Estimated by a model fitted to DFT

compound	functional	remark	result
Zr₅Si₃(101̄0)/YZn(110) interface	ML-r2SCAN+rVV10	-	separation work 2.8 J/m²
Au(100)/RbNdO₂(101̄4) interface	ML-r2SCAN+rVV10	this method failed a lab check: work of separation	separation work 0.9 J/m²
MoGe₂(101)/CaO₂(001) interface	ML-r2SCAN+rVV10	this method failed a lab check: work of separation	separation work 2.5 J/m²
BP(110)/CoF₂(100) interface	ML-r2SCAN+rVV10	-	separation work 2.5 J/m²
Zr₂Se(100)/Cu(100) interface	ML-r2SCAN+rVV10	-	separation work 2 J/m²
I4/mcm CoSn2(110) on I4/mmm Hf3Te2(001)	ML-r2SCAN+rVV10	-	separation work 0.4 J/m²
Pd(111)/PdSi(011) interface	ML-r2SCAN+rVV10	this method has passed no lab check, and failed one on pairs that react	ideal work of separation (W_sep) 3.8 J/m²
I41/amd TiO2(101) on Pa-3 ZnSe2(110)	ML-r2SCAN+rVV10	-	separation work 0.3 J/m²
P42/mnm ZnSb2O6(101) on P42/n Ag4SiO4(110)	ML-r2SCAN+rVV10	-	separation work 1.3 J/m²
Al3Sc(111) on Al2O3(0001) (corundum structure)	ML-r2SCAN+rVV10	this method failed a lab check: a work of adhesion's change between two substrates	ideal work of separation (W_sep) 1.2 J/m²
Na(110)/W₂C(101) interface	ML-r2SCAN+rVV10	-	separation work 1.5 J/m²
Mo₂C(010)/Fe₃Al(111) interface	ML-r2SCAN+rVV10	-	separation work 5 J/m²
SrMg(110)/B₆P(101̄1) interface	ML-r2SCAN+rVV10	this method failed a lab check: work of separation	separation work 2.4 J/m²
TaSb₂(101̄)/Nb₃Au(100) interface	ML-r2SCAN+rVV10	-	separation work 2.6 J/m²
Nd₂O₂Se(0001)/RuAl₂(001) interface	ML-r2SCAN+rVV10	-	separation work 1.3 J/m²
CaGeN₂(110)/KPrO₂(101̄4) interface	ML-r2SCAN+rVV10	-	separation work 1.3 J/m²
Fddd TiGe2(001) on R-3c Ga2O3(0001)	ML-r2SCAN+rVV10	this method failed a lab check: work of separation	separation work 1.5 J/m²
Nb₃Se₄(101̄0)/Zr₅Si₃(101̄0) interface	ML-r2SCAN+rVV10	-	separation work 2.3 J/m²
Ag₂F(011̄1)/Pd(110) interface	ML-r2SCAN+rVV10	-	separation work 2.1 J/m²
WSi₂(001)/Hf₃Ge₂(100) interface	ML-r2SCAN+rVV10	-	separation work 3.7 J/m²
AlGa₃N₄(010) [wurtzite (11-20)]/AgTcO₄(001) interface	ML-r2SCAN+rVV10	-	separation work 1.7 J/m²
Pb(001)/TiSi(110) interface	ML-r2SCAN+rVV10	this method has passed no lab check, and failed one on pairs that react	ideal work of separation (W_sep) 1.2 J/m²
PtSn₂(111)/YSF(0001) interface	ML-r2SCAN+rVV10	this method failed a lab check: work of separation	separation work 0.4 J/m²
Cu(110)/Sr₂SnS₄(100) interface	ML-r2SCAN+rVV10	this method failed a lab check: work of separation	separation work 1 J/m²
P6/mmm LaZn5(10-10) on Fm-3m SrS(100)	ML-r2SCAN+rVV10	this method failed a lab check: work of separation	separation work 0.9 J/m²
Nb₅Si₃(101)/Hf₃Si₂(110) interface	ML-r2SCAN+rVV10	-	separation work 4.5 J/m²
Ru(0001)/Zn₃Mo₂O₉(001) interface	ML-r2SCAN+rVV10	this method failed a lab check: work of separation	separation work 1.6 J/m²
Bi₂O₂Te(103)/KCl(110) interface	ML-r2SCAN+rVV10	-	separation work 0.4 J/m²
MgB₂(101̄0)/Mg₂Sn(111) interface	ML-r2SCAN+rVV10	this method failed a lab check: work of separation	separation work 1.7 J/m²
CoB(210)/SrRuO₃(010) interface	ML-r2SCAN+rVV10	-	separation work 2.7 J/m²
LaPb₃(110)/AgSbF₆(110) interface	ML-r2SCAN+rVV10	this method failed a lab check: work of separation	separation work 3.1 J/m²
Th(111)/BaMg₂Sb₂(101̄1) interface	ML-r2SCAN+rVV10	this method failed a lab check: work of separation	separation work 1.1 J/m²